InP (F4̄3m), point defect In_P
functional: ML-HSE06
remark: further charges may be stable
charge-state transition level (0/-1) referenced to the VBM: 1.02 eV

Ba4CaZr5O15 (P4/mmm)
functional: ML-r²SCAN
formation energy: -3.58 eV per atom

P3121 BaZnO2(0001) on Pmc21 InGaN2(010) [wurtzite (10-10)]
functional: ML-r2SCAN+rVV10 with HSE06 band edges
VBO (BaZnO₂ relative to InGaN₂): -0.83 eV

ThHf7O16 (P-1), (112) surface, from the bulk band edges
functional: ML-HSE06
ionization potential (IP): 7.72 eV

VCu3S2O11 (P212121)
functional: ML-HSE06
high-frequency dielectric constant: 3.53

PdGa on AlN(0001)
functional: ML-r2SCAN with HSE06 band edges
remark: this method failed a lab check
n-type SBH: 2.68 eV

arsenic in tungsten at 450 K
functional: ML-r²SCAN
free energy of grain boundary segregation: -1.90 eV

interface between YRh and silicon(110)
functional: ML-r2SCAN with HSE06 band edges
remark: this method failed a lab check
n-type SBH: 0.42 eV

V₃(PO₄)₂ (Cmce)
functional: ML-r2SCAN+U
formation energy: -2.48 eV per atom

amorphous Ni₈₆B₅Co₃P₆
functional: ML-r²SCAN
remark: a learned potential made the glass; the modulus is about 15% above a fully relaxed glass's
Young's modulus: 124 GPa

TmRuGa3 (Pm-3m)
functional: ML-r²SCAN
formation energy: -0.64 eV per atom

Ta2FeIrGeSb (Pmn21), Ta migration by the interstitial mechanism, path: the easiest
functional: ML-r2SCAN on a learned potential's paths
migration energy barrier: 1.42 eV

Ca₃C₃Se (P6̄m2)
functional: ML-r²SCAN
average linear thermal expansion coefficient at 300 K: 14.1 ppm/°C

amorphous Ge₅₅Ag₈Si₃₇
functional: ML-r2SCAN+rVV10
remark: a learned potential made the glass
density: 4.95 g/cm3

orthorhombic RbO(001) deposited on orthorhombic CaNb₂O₄(100)
functional: ML-r2SCAN+rVV10
remark: this method failed a lab check
work of separation per unit area: 0.78 J/m2

Ca(111) on AlF3(11−20) (rhombohedral trifluoride structure)
functional: ML-r2SCAN+rVV10 with HSE06 band edges
n-type SBH: 2.26 eV